Machine-learning estimates, not calculations

ML-estimated r2SCAN+rVV10 predicts that a cubic LaNi₂(100)/hexagonal C(0001) junction has a W_sep of 0.97 J/m^2.
ML-estimated r2SCAN+rVV10 predicts that P4/mbm V3B2(100) on I4/mmm KrF2(112) (remark: this method failed a lab check: work of separation) has a W_sep of 7.51 J/m^2.
ML-estimated r2SCAN+rVV10 predicts that a hexagonal Tc(0001)/tetragonal CdAs₂(100) junction (remark: this method failed a lab check: work of separation) has a W_sep of 2.33 J/m^2.
ML-estimated r2SCAN+rVV10 gives P42/mnm RuO2(100) on I-42d CuAlS2(110) (remark: this method failed a lab check: work of separation) a W_sep of 1.07 J/m^2.
ML-estimated r2SCAN+rVV10 predicts that a hexagonal WC(10-11)/hexagonal Ti(10-10) junction has a W_sep of 4.88 J/m^2.
ML-estimated r2SCAN+rVV10 predicts that Pnma Ir2Si(001) on Fm-3m LiH(100) (remark: this method failed a lab check: work of separation) has a W_sep of 1.38 J/m^2.
ML-estimated r2SCAN+rVV10 gives Pm-3m YPd3(110) on P-3m1 Zr5Te6(11-20) a W_sep of 2.62 J/m^2.
ML-estimated r2SCAN+rVV10 predicts that a cubic SrHg(111)/cubic Laves phase MgCu₂(110) junction has a W_sep of 1.89 J/m^2.
ML-estimated r2SCAN+rVV10 gives a hexagonal ZrNi₃(0001)/tetragonal BaTe₃(100) junction (remark: this method failed a lab check: work of separation) a W_sep of 2.24 J/m^2.
ML-estimated r2SCAN+rVV10 predicts that an anticotunnite Cs₂S(100)/TiO₂(112) (I4₁/amd) junction has a W_sep of 0.44 J/m^2.
ML-estimated r2SCAN+rVV10 gives P6/mmm TaB2(0001) on R-3c FeBO3(0001) (remark: this method failed a lab check: work of separation) a W_sep of 2.65 J/m^2.
ML-estimated r2SCAN+rVV10 predicts that a hexagonal Cd(0001)/L12 ScRh₃(111) junction has a W_sep of 2.6 J/m^2.
ML-estimated r2SCAN+rVV10 gives a cubic KBr(110)/orthorhombic Ag₂GeS₃(100) junction a W_sep of 0.27 J/m^2.
ML-estimated r2SCAN+rVV10 predicts that a cubic Nb₃Sn(110)/brownmillerite Ca₂Al₂O₅(010) junction (remark: this method failed a lab check: work of separation) has a W_sep of 2.29 J/m^2.
ML-estimated r2SCAN+rVV10 predicts that the W₂C(111)–La(001) interface (remark: this method has passed no lab check, and failed one on pairs that react) has a W_sep of 3.13 J/m^2.
ML-estimated r2SCAN+rVV10 gives a tetragonal Pd₄S(001)/anti-ThCr2Si2-type Gd₂BiO₂(101) junction a W_sep of 2.33 J/m^2.